Estimated by a model fitted to DFT

Task: estimate the estimated r²SCAN+rVV10 result for orthorhombic ZnO₂H₂(001) with a cubic YZn(110) overlayer (remark: this method failed a lab check: work of separation).
Answer: work of separation 2.16 J/m²

Task: estimate the estimated r²SCAN+rVV10 result for Fm-3m ScS(100) on I4/mcm Zr2Ni(101).
Answer: work of separation 1.76 J/m²